Machine-learning estimates for materials that may not exist (not simulated directly)

Within ML-r2SCAN+rVV10, amorphous 32.8Sc2O3·16.4B2O3·29.9GeO2·20.9SiO2 (remark: a learned potential made the glass) is found to have an E-modulus of 87 GPa.
Within ML-DFT-r2SCAN, Co35Fe33Al18Ta14 metallic glass (remark: a learned potential made the glass; the modulus is about 15% above a fully relaxed glass's) is found to have an E-modulus of 154 GPa.
Within ML-DFT-r2SCAN, Fe66Ir23Ta11 metallic glass (remark: a learned potential made the glass; the modulus is about 15% above a fully relaxed glass's) is found to have an E-modulus of 154 GPa.
amorphous 68.9GeO2·21.9SiO2·9.3Bi2O3 was studied in ML-r2SCAN+rVV10 (remark: a learned potential made the glass), where its E-modulus equals 46.5 GPa.
amorphous 22.7Ga2O3·36.8SiO2·35.6BaO·4.9GeO2 was studied in ML-r2SCAN+rVV10 (remark: a learned potential made the glass), where its E-modulus equals 59 GPa.
a-Si34Sb30S36 was studied in ML-r2SCAN+rVV10 (remark: a learned potential made the glass), where its E-modulus equals 30.9 GPa.
Within ML-r2SCAN+rVV10, a-Ga21Ge34Te33Se12 (remark: a learned potential made the glass) is found to have an E-modulus of 38.1 GPa.
Within ML-r2SCAN+rVV10, amorphous 48.2ZrO2·17.6La2O3·21.2SiO2·12.9BaO (remark: a learned potential made the glass) is found to have an E-modulus of 87 GPa.
Within ML-r2SCAN+rVV10, a-Si37N42H21 (at.%, 2.210 g/cm3) (remark: a learned potential made the glass) is found to have an E-modulus of 113 GPa.
amorphous As36Ga9In6Se49 was studied in ML-r2SCAN+rVV10 (remark: a learned potential made the glass), where its E-modulus equals 23.1 GPa.
a-In20Te36Se12S32 was studied in ML-r2SCAN+rVV10 (remark: a learned potential made the glass), where its E-modulus equals 25.2 GPa.
Within ML-DFT-r2SCAN, Hf37Ti33Bi30 metallic glass (remark: a learned potential made the glass; the modulus is about 15% above a fully relaxed glass's) is found to have an E-modulus of 71 GPa.
Within ML-DFT-r2SCAN, a-Ga68Si13P5N14 (remark: a learned potential made the glass; the modulus is about 15% above a fully relaxed glass's) is found to have an E-modulus of 92 GPa.
Within ML-DFT-r2SCAN, Ca65Hf20Cu15 metallic glass (remark: a learned potential made the glass; the modulus is about 15% above a fully relaxed glass's) is found to have an E-modulus of 23.0 GPa.
Within ML-r2SCAN+rVV10, amorphous 44.4HfO2·44.4SiO2·11.1Y2O3 (remark: a learned potential made the glass) is found to have an E-modulus of 104 GPa.
amorphous 36.1La2O3·63.9SrO was studied in ML-r2SCAN+rVV10 (remark: a learned potential made the glass), where its E-modulus equals 60 GPa.
amorphous 50HfO2·14.7Ga2O3·13.5Y2O3·21.8SiO2 was studied in ML-r2SCAN+rVV10 (remark: a learned potential made the glass), where its E-modulus equals 116 GPa.
Within ML-r2SCAN+rVV10, a-Ge11Sb19Te61Se9 (remark: a learned potential made the glass) is found to have an E-modulus of 20.3 GPa.
Within ML-r2SCAN+rVV10, amorphous 76.6ZnO·17GeO2·6.4Ga2O3 (remark: a learned potential made the glass) is found to have an E-modulus of 88 GPa.
a-(Ta2O5)0.84(Nb2O5)0.08(Al2O3)0.08 was studied in ML-r2SCAN+rVV10 (remark: a learned potential made the glass), where its E-modulus equals 89 GPa.
amorphous Si59Hf22Ge19 oxide was studied in ML-r2SCAN+rVV10 (remark: a learned potential made the glass), where its E-modulus equals 67 GPa.
Within ML-DFT-r2SCAN, Zr57Fe14P29 metallic glass (remark: a learned potential made the glass; the modulus is about 15% above a fully relaxed glass's) is found to have an E-modulus of 124 GPa.
Within ML-r2SCAN+rVV10, amorphous 75.3HfO2·12.4Al2O3·9TiO2·3.4SiO2 (remark: a learned potential made the glass) is found to have an E-modulus of 147 GPa.
amorphous Ta86Ca14 oxide was studied in ML-r2SCAN+rVV10 (remark: a learned potential made the glass), where its E-modulus equals 88 GPa.
amorphous 34.8La2O3·29.6HfO2·13.3Al2O3·22.2TiO2 was studied in ML-r2SCAN+rVV10 (remark: a learned potential made the glass), where its E-modulus equals 101 GPa.
a-B46N47H7 (at.%, 2.640 g/cm3) was studied in ML-r2SCAN+rVV10 (remark: a learned potential made the glass), where its E-modulus equals 313 GPa.
amorphous Hf58Nb29Si13 was studied in ML-DFT-r2SCAN (remark: a learned potential made the glass; the modulus is about 15% above a fully relaxed glass's), where its E-modulus equals 111 GPa.
amorphous As4Se57Te39 was studied in ML-r2SCAN+rVV10 (remark: a learned potential made the glass), where its E-modulus equals 15.7 GPa.
a-As34Sb19Te47 was studied in ML-r2SCAN+rVV10 (remark: a learned potential made the glass), where its E-modulus equals 21.4 GPa.
amorphous Zr75P25 oxide was studied in ML-r2SCAN+rVV10 (remark: a learned potential made the glass), where its E-modulus equals 105 GPa.
Within ML-r2SCAN+rVV10, a-Si0.67Zr0.24B0.09O0.355N1.066 (remark: a learned potential made the glass) is found to have an E-modulus of 173 GPa.
amorphous In53Ga22Ni17Zn8 oxide was studied in ML-r2SCAN+rVV10 (remark: a learned potential made the glass), where its E-modulus equals 107 GPa.